Surrogate-model predictions for materials that may not exist:

1. intermetallic Ti4CuRu5 (P4/m, no. 83): ML-r²SCAN elastic tensor component C66 89.0 GPa
2. calcium tungsten oxide Ca2WO4 (I41/acd, no. 142), (110) surface plane: ML-r2SCAN+U estimated surface gap 1.05 eV
3. InSbSe (Pnma, no. 62): ML-r2SCAN+rVV10 average sound velocity 1.78 km s⁻¹
4. Hf5BN4 (120) (I4/m, no. 87): ML-r²SCAN direction-averaged surface stress (tensile positive) 2.93 N/m
5. HgSb2As4Se9 (P21/c, no. 14): ML-r2SCAN+rVV10 atomization energy per atom with SOC 2.78 eV per atom
6. RuPO4 (Imma, no. 74): ML-r2SCAN+U specific heat cv at 298 K 0.486 J/g·K
7. fcc cobalt(100)/delafossite PtCoO2(01-12) junction: ML-r2SCAN+rVV10 contact potential across the interface -0.61 eV
8. intermetallic Ta4Au (Fmmm, no. 69): ML-r2SCAN+rVV10 elastic tensor component C66 69.5 GPa